Calculated results with some random noise added

approximate HSE06 hybrid DFT gives the complex formed by a substitutional magnesium impurity at the silicon site and a substitutional carbon impurity at the oxygen site (Mg_{Si}–C_{O}) in α-quartz SiO2 (remark: the host may rearrange around Mg_Si(0)) a complex binding energy (> 0 is attractive) for (C_{O}-Mg_{Si}) (q = 0) formed from C_{O} (q = 0) + Mg_{Si} (q = 0) of 4.74 eV. approximate HSE06 hybrid DFT predicts that the complex formed by a substitutional silicon impurity at the hafnium site and a substitutional silicon impurity at the hafnium site (Si_{Hf}–Si_{Hf}) in monoclinic HfO2 in P2_1/c, no. 14 (remark: some electrons of Si_Hf–Si_Hf(-4) may be the host's own; Si_Hf–Si_Hf(-4) may not be converged; some electrons of Si_Hf(-2) may be the host's own) has a complex binding energy (> 0 is attractive) for Fermi level at the conduction band minimum of 0.1 eV.